{"compound": "Ca3Rh4Sn2", "space_group": "P-3", "method": "ML-DFT (r2SCAN)", "free-carrier plasma frequency [eV]": 2.79}
{"compound": "CaPbS2", "space_group": "I41/amd, tetragonal", "system": "(110) facet, from the bulk band edges", "method": "ML-hybrid DFT (HSE06)", "valence band maximum below the vacuum level [eV]": 4.57}
{"compound": "SrAg2Se2", "space_group": "I4/mmm, tetragonal", "method": "ML-hybrid DFT (HSE06)", "estimated band-gap energy [eV]": 1.24}
{"compound": "C solute in W at 500 K", "method": "ML-DFT (r2SCAN)", "free energy of solute segregation to grain boundaries [eV]": -2.85}